Estimates from a network trained on simulations for materials that may not exist (not first-principles results)

C8H12V2O8P2 (P2_1/c, monoclinic) | ML-HSE06 | predicted band gap: 3.43 eV
Li3LaO4 (Pnma, orthorhombic) | ML-HSE06 | predicted band gap: 4.92 eV
Na2SrTiO6 (P2_1/c, monoclinic) | ML-HSE06 | predicted band gap: 4.35 eV
SrS2O7 (P-1, triclinic) | ML-HSE06 | predicted band gap: 7.50 eV
NiHfW3O12 (P2_13, cubic) | ML-HSE06 | predicted band gap: 5.29 eV
Sr3MnO4(PO4) (R3m, rhombohedral) | ML-HSE06 | predicted band gap: 3.32 eV
LaNd2FeO6 (Cccm, orthorhombic) | ML-HSE06 (remark: 4f levels left out) | predicted band gap: 3.71 eV
CsGaHF3 (Cmmm, orthorhombic) | ML-HSE06 | predicted band gap: 6.48 eV
Ba3In2Te4 (P-3m1, trigonal) | ML-HSE06 | predicted band gap: 1.26 eV
PbY2S4 (Pnma, orthorhombic) | ML-HSE06 | predicted band gap: 3.04 eV
Ca2LaF7 (R3m, rhombohedral) | ML-HSE06 | predicted band gap: 8.73 eV
Lu2Be2SiO7 (P-421m) | ML-HSE06 | predicted band gap: 6.96 eV
CrGe53 (F-43m, cubic) | ML-HSE06 | predicted band gap: 0.52 eV
SrNi2P2 (I4/mmm, tetragonal) | ML-HSE06 | predicted band gap: 0.00 eV
Sr2Li3ScInI11 (P-1, triclinic) | ML-HSE06 | predicted band gap: 2.67 eV
SrAg2GeS4 (I222, orthorhombic) | ML-DD-RSH-CAM with spin-orbit coupling | predicted band gap: 1.82 eV